Fe8TaO4(PO4)7 (P1), (001) surface; ML-DFT (r2SCAN); estimated surface band gap: 2.43 eV
Ag2NiTi2S6 (P-31m), (11-22) surface; ML-DFT (r2SCAN); estimated surface band gap: 0.46 eV
As₂S₃ (P2₁/m), (201)-oriented surface; ML-r²SCAN+rVV10; estimated surface band gap: 1.26 eV
MgZnTe₂ (P3m1), (011̄1)-oriented surface; ML-r²SCAN+rVV10; estimated surface band gap: 1.92 eV
RbF·H2O (Pnma), (210) surface; ML-DFT (r2SCAN); estimated surface band gap: 5.69 eV
Ba₃SrSi₂ (Ibam), (010)-oriented surface; ML-DFT (r2SCAN); estimated surface band gap: 0.14 eV
InGeS₃ (R3̄), (101̄4)-oriented surface; ML-r²SCAN+rVV10; estimated surface band gap: 1.33 eV
Si40H26Li2O8 (C2/c), (010) surface; ML-r²SCAN+rVV10; estimated surface band gap: 1.58 eV
Fr2KInF6 (Fm-3m), (221) surface; ML-DFT (r2SCAN); estimated surface band gap: 5.37 eV
SrScLiSe2S (Cmcm), (001) surface; ML-DFT (r2SCAN); estimated surface band gap: 1.56 eV
LaCuOIr (P4/nmm), (102) surface; ML-DFT (r2SCAN); estimated surface band gap: 0.35 eV
TiF(SF4) (Pnma), (101) surface; ML-r²SCAN+U; estimated surface band gap: 1.68 eV